Machine-learning estimates, not calculations

Crystal; Space group; Case; Theory; Result
anatase (titanium dioxide); -; Ta_Ti-Sn_Ti pair; ML-predicted HSE06; binding energy (positive if they attract) (Sn_Ti(0) + Ta_Ti(+1) → Sn_Ti–Ta_Ti(+1)) -0.04 eV
α-Al2O3; R-3c; N on O's site next to Sb on Al's site; estimated HSE06; binding energy (positive if they attract) (N_O(-1) + Sb_Al(+2) → N_O–Sb_Al(+1)) 2.22 eV
β-silicon nitride; -; Zr_Si-Al_Si pair; surrogate HSE06; binding energy (positive if they attract) (Al_Si(0) + Zr_Si(0) → Al_Si–Zr_Si(0)) 0.07 eV
HfZrO4; Pc; Al on Hf's site next to Fe on Hf's site, an ordered alloy; ML-HSE06; binding energy (positive if they attract) (Al_Hf(-1) + Fe_Hf(-4) → Al_Hf–Fe_Hf(-5)) -0.15 eV